Rough figures, taken from calculations and perturbed at random

With approximate HSE, we obtain for Si_Ga-Be_Ga in beta-Ga2O3 (space group C2/m) a (1+/0) defect level above the top of the valence band of 1.19 eV.
With approximate HSE, we obtain for H_i-Ga_Si in quartz (SiO2) (space group P3221) a (1+/0) defect level above the top of the valence band of 0.13 eV.
Calculations on zirconium interstitial migration in Al1 N1 (doubly positive) with approximate r²SCAN yield a migration barrier within the (0 0 1) plane of 2.05 eV.
Calculations on F_i-F_i in Si with approximate HSE yield a pairing energy for neutral pair from neutral constituents (positive = bound) of 2.73 eV.
Calculations on C on P's site next to O on P's site in zinc-blende InP (space group F-43m) with approximate HSE yield a pairing energy for EF = Ev + Eg/2 (positive = bound) of 0.54 eV.
With approximate HSE, we obtain for Ge_Ga-Fe_Ga in Ga1 N1 a pairing energy for Fe_Ga (q = 0) + Ge_Ga (q = +1) → (Fe_Ga-Ge_Ga) (q = +1) (positive = bound) of 0.17 eV.
Calculations on B on C's site next to a vacancy of C in 4H-SiC (space group P63mc) with approximate HSE yield a (1+/0) defect level above the top of the valence band of 1.49 eV.
With approximate HSE, we obtain for N on O's site next to interstitial H in wurtzite ZnO (space group P63mc) (remark: N_O–H_i(+4) may not be converged; the host may rearrange around N_O(+3)) a pairing energy for N_O (q = +3) + H_i (q = +1) → (N_O-H_i) (q = +4) (positive = bound) of -0.85 eV.